Task: estimate the ML-HSE result for MgPd4Ga3 [R-3m].
Answer: predicted bandgap 0.00 eV

Task: estimate the ML-HSE result for Ag₁₆BiAl₁₅Se₈Te₂₄ [P1].
Answer: predicted bandgap 1.64 eV

Q: What does ML-HSE give for CuMgGe2O6 [C2/c]?
A: The predicted bandgap is 3.68 eV.

Q: What does ML-HSE give for Ca₂VO₄ [R3m]?
A: The predicted bandgap is 2.71 eV.

Q: What does ML-HSE give for K₄Ca₃P₄ [Immm]?
A: The predicted bandgap is 1.30 eV.

Task: estimate the ML-HSE result for C₁₆H₁₆ClNO₂Mo [P2₁].
Answer: predicted bandgap 3.68 eV

Q: What does ML-HSE give for TlB2C6 [P6/mmm]?
A: The predicted bandgap is 0.00 eV.

Q: What does ML-HSE give for AgPt2S4 [P2/m]?
A: The predicted bandgap is 0.99 eV.

Q: What does ML-HSE give for Nb₂Ga₃Al₃ [P-4m2]?
A: The predicted bandgap is 0.00 eV.

Task: estimate the ML-HSE result for FrCrBr₃ [C2/m].
Answer: predicted bandgap 2.74 eV

Task: estimate the ML-HSE result for Na₅CuF₈ [Cmmm].
Answer: predicted bandgap 3.81 eV

Q: What does ML-HSEsol give for Be7Zn24AlPTe31 [R3m]?
A: The predicted bandgap is 2.21 eV.